compound  space group  case  theory  lattice thermal conductivity in 100 nm grains [W/(m K)]
Cs2Pt(IO3)6  R-3  at 300 K  ML-r²SCAN  0.97
ZnPt$_{3}$O$_{7}$  #31  at 300 kelvin  ML-r²SCAN+U  14.9
GeC  R3m  at 300 K  ML-r²SCAN  49
K$_{2}$Na$_{3}$La$_{5}$Si$_{10}$O$_{30}$  #15  at 300 kelvin  ML-r²SCAN  1.23